Properties predicted by machine learning for known or invented materials (not calculations):

[ML-r2SCAN+rVV10] amorphous Hf64Fe23P13 oxide (remark: a learned potential made the glass): mass density (ρ) = 7.6 g/cm^3
[ML-r2SCAN on a learned potential's paths] CoFe4Si (space group P3m1), cobalt vacancy migration, path: the easiest: activation barrier for hopping = 1.5 eV
[ML-DFT-HSE06] AlZnAgSe3 (space group Cm), fluorine on the selenium site (FSe) (remark: further charges may be stable): (+/0) charge transition level above the VBM = 1.4 eV
[ML-DFT-r2SCAN] (041) Zn2Ba3O5 surface (space group Ccce): surface energy per unit area = 0.7 J/m^2